| compound | symmetry | case | method | remark | result |
|---|---|---|---|---|---|
| Nb2Ni3S8 | Pbam | V_{Ni} center | ML-HSE06 | further charges may be stable | acceptor ionization energy (0/−) 0.58 eV |
| In0.5Al0.5As0.875P0.125/Zn0.125Mg0.875S0.125Se0.875 heterojunction, coherently strained to (001)-oriented InP | - | - | ML-HSE06 + SOC | this method failed a lab check | VBO (In0.5Al0.5As0.875P0.125 relative to Zn0.125Mg0.875S0.125Se0.875) 1.49 eV |
| ClCrLaO4 | Cm | - | ML-r2SCAN+U | - | formation energy -2.54 eV/atom |
| GaO6Sc3(21-34) surface | R-3 | - | ML-r2SCAN | - | ionization potential 5.71 eV |
| NbPt2/H-terminated diamond(111) | - | - | ML-r2SCAN with HSE06 band edges | this method failed a lab check | Ec − EF at the interface 4.70 eV |
| MgNi11(100) surface | P21 | - | ML-r2SCAN | - | E_surf 2.12 J m-2 |
| Ba2HgSe2 | P4/nmm | Hg–Ba exchange defect, charge: 0 | ML-r2SCAN+rVV10 | - | total energy change on exchanging the positions of two nearby atoms 2.44 eV |
| Be2Cd2MgSe4Te | P-1 | calculated at 300 K | ML-r2SCAN+rVV10 | - | lattice thermal conductivity κl in the absence of isotopic disorder 4.7 W/mK |